A fitted model's guesses for possibly hypothetical materials (not simulated directly):

Formula	Symmetry	Functional	Interband ε2 (0.5 eV)
Ta2In3	Fdd2	ML-r2SCAN	51
Y2Co3Mn	P6_3/mmc	ML-r2SCAN	60